ML estimates for materials that may not exist (not first-principles results):

With ML-r2SCAN+rVV10, we obtain for the (102) surface of Ca₅Bi₂Se₂ (calcium bismuth selenide) in #12 a VBM depth below vacuum of 3.64 eV.
Calculations on the V-Pd-In compound V₃Pd₂₂In₇ in #69 with ML-DFT (r2SCAN) yield a free-carrier plasma frequency of 2.44 eV.
Calculations on Pd₃S₄ (palladium sulfide) in #89 with ML-DFT (PBEsol) yield a predicted energy band gap of 0.00 eV.
With ML-hybrid DFT (HSE06), we obtain for Li₄NbO₄ (lithium niobium oxide) in #13 a predicted energy band gap of 1.45 eV.
With ML-hybrid DFT (HSE06), we obtain for HfZrNiIr in F-43m a predicted energy band gap of 0.00 eV.
Calculations on the Sr-Rh-Pd-In compound Sr₂RhPdIn₄ in #38 with ML-DFT (r2SCAN) yield a shear modulus μ of 26.8 GPa.
With ML-r2SCAN+rVV10, we obtain for CsBiSe₂ (cesium bismuth selenide) in #166 an incompressibility of 37.7 GPa.
With ML-DFT (PBEsol), we obtain for NbTa2FeCoGeC3 in P4mm an E_form of -0.42 eV per atom.
With an ML model of a dielectric-dependent hybrid+SOC, we obtain for the SrSnₓTi₁₋ₓO₃ (x = 0.75)/SrTiO₃ interface, strained to SrTiO₃ (001) (remark: this method failed a lab check) a VBO (first layer − the second layer) of -0.76 eV.
With ML-r2SCAN+rVV10, we obtain for PbK4Te3 in I4/mcm an incompressibility of 18.0 GPa.
With ML-HSE06+SOC, we obtain for the GaAs₁₋ₓPₓ (x = 0.5)/AlAs₁₋ₓPₓ (x = 0.125) interface, strained to GaAs (001) (remark: this method failed a lab check) a VBO (first layer − the second layer) of 0.49 eV.
With ML-DFT (r2SCAN), we obtain for La₂PtC (lanthanum platinum carbide) in #38 a free-carrier plasma frequency of 2.19 eV.